formula  symmetry  functional  peak electromechanical coupling k² of the shear thickness mode [%]
PSN  I212121  ML-DFT-r2SCAN  2
MoLi<sub>3</sub>O<sub>3</sub>N  No. 31  ML-DFT-r2SCAN  16
ScSi<sub>2</sub>TaO<sub>8</sub>  No. 119  ML-DFT-r2SCAN  2
NbVCu<sub>6</sub>Se<sub>8</sub>  No. 216  ML-DFT-r2SCAN  1